Properties predicted by machine learning for real and hypothetical materials (not calculations).

With ML-r²SCAN, we obtain for BaCuZn2 (Cmcm) a plasma frequency of 4.36 eV.
Calculations on CaY3In4 (P4/mmm) with ML-r²SCAN yield a plasma frequency of 3.83 eV.
With ML-r²SCAN, we obtain for Sr₂MgScGa₂Ge₂Ru₂ (Imm2) a plasma frequency of 3.06 eV.
With ML-r²SCAN, we obtain for Mg₉Ti₁₅NbN₁₆ (P-1) a r2SCAN plasma frequency of 2.10 eV.
With ML-r²SCAN, we obtain for WPdPt (Imm2) a plasma frequency of 6.04 eV.
Calculations on LaNi2SnP (P4/nmm) with ML-r2SCAN, from the Fermi surface yield a direction-averaged plasma frequency of 3.97 eV.
Calculations on Pt₄AuZn₁₀ (R-3m) with ML-r²SCAN yield a plasma frequency of 6.33 eV.
With ML-r²SCAN, we obtain for Na₂AgAs (P6₃/mmc) a r2SCAN plasma frequency of 0.77 eV.
With ML-r2SCAN, from the Fermi surface, we obtain for B₃PdRh₁₂ (P3m1) a direction-averaged plasma frequency of 4.14 eV.
With ML-r²SCAN, we obtain for Mg₃Rh₄Cu₁₂ (P6₃/mmc) a plasma frequency of 3.66 eV.
With ML-r²SCAN, we obtain for Al₉Ga₂₄Ni₃P₂W₂ (R3m) a plasma frequency of 2.96 eV.
With ML-r²SCAN, we obtain for Fe₆CoPt (P4/mmm) a plasma frequency of 5.80 eV.
Calculations on La₂Au₂Al₃ (P-6m2) with ML-r²SCAN yield a plasma frequency of 3.44 eV.
Calculations on Y₂Zn₂Ni₆Ge₃ (Pmma) with ML-r²SCAN yield a plasma frequency of 3.08 eV.
With ML-r²SCAN, we obtain for NbRh3In2 (P4/mmm) a plasma frequency of 4.96 eV.
Calculations on Ni₂VInB (P4/mmm) with ML-r²SCAN yield a plasma frequency of 2.81 eV.
Calculations on MnRhAl₂ (P4/mmm) with ML-r²SCAN yield a plasma frequency of 4.62 eV.
With ML-r²SCAN, we obtain for Li2Ti3Zn8Cu5Pt6 (Pm) a plasma frequency of 3.22 eV.
With ML-r²SCAN, we obtain for Sr2AgSi2 (C2/m) a plasma frequency of 2.52 eV.
With ML-r²SCAN, we obtain for Ca₃Pt₆SiB₂ (R-3m) a plasma frequency of 3.85 eV.
With ML-r²SCAN, we obtain for La₁₀Si₃Sb₃ (P-62m) a plasma frequency of 1.86 eV.
Calculations on Sr₂MgAu (Cmcm) with ML-r²SCAN yield a plasma frequency of 3.49 eV.
Calculations on V₄AuSnC₂ (P-6m2) with ML-r²SCAN yield a plasma frequency of 3.16 eV.
Calculations on Cu₂FeV₃(PO₄)₆ (P1) with ML-r2SCAN+U yield a plasma frequency of 0.27 eV.
Calculations on LaCo3Cu2 (P6/mmm) with ML-r²SCAN yield a plasma frequency of 3.33 eV.
With ML-r²SCAN, we obtain for YPdAl (P-62m) a plasma frequency of 4.04 eV.
Calculations on Sr₂PdGe₂ (C2/m) with ML-r²SCAN yield a plasma frequency of 2.86 eV.
With ML-r²SCAN, we obtain for Hf₆GaMo₂N₄ (C222) a r2SCAN plasma frequency of 3.36 eV.
With ML-r²SCAN, we obtain for La₇ZnP₂ (P4/mbm) a plasma frequency of 2.20 eV.
With ML-r²SCAN, we obtain for La3CuAl3Si2 (P4/nbm) a plasma frequency of 2.85 eV.
With ML-r²SCAN, we obtain for ordered HgTe₀.₅Se₀.₅ (Pmmm) a r2SCAN plasma frequency of 1.68 eV.
Calculations on Y₄Co₃Zr (P4/mmm) with ML-r²SCAN yield a plasma frequency of 2.84 eV.